Surrogate-model predictions

{"compound": "TaN(10-11) [P-6m2] on top of trigonal Si3N4(10-10)", "method": "ML-estimated r2SCAN+rVV10", "remark": "this method failed a lab check: work of separation", "work of separation [J/m²]": 3.6}
{"compound": "P4/mbm Mo3B2(100) on P6222 CrSi2(10-10)", "method": "ML-estimated r2SCAN+rVV10", "remark": "this method failed a lab check: work of separation", "work of separation [J/m²]": 5.58}
{"compound": "hexagonal Ti5Si3(10-10) on top of cubic CuI(110)", "method": "ML-estimated r2SCAN+rVV10", "remark": "this method failed a lab check: work of separation", "work of separation [J/m²]": 1.95}